Neural-network predictions

crystal	symmetry	theory	remark	result
AgZn on a β-Ga2O3(100) substrate	-	ML-r²SCAN with HSE06 band edges	this method failed a lab check	hole barrier 3.78 eV
trigonal Cu3In2NiZn2	P3m1	ML-DFT-r2SCAN	-	wavelength (dip in reflectance) 607 nm
tetragonal BiOSe2Y	P4/nmm	ML-r²SCAN+rVV10 shifted to the HSE06 gap	-	refractive index at long wavelengths 4.24
orthorhombic Ca2PtRhSi2	Ibam	ML-DFT-r2SCAN	-	interband ε2 (0.5 eV) 32.3